Within ML-r2SCAN, monoclinic Cd<sub>2</sub>Cs<sub>2</sub>Po<sub>2</sub>S [C2/m, no. 12] is found to have a non-SOC r2SCAN band gap of 1.47 eV.

Within ML-r2SCAN, monoclinic sodium hydroxide [P2<sub>1</sub>/c, no. 14] is found to have a highest zone-center longitudinal optical phonon frequency of 3778 cm^-1.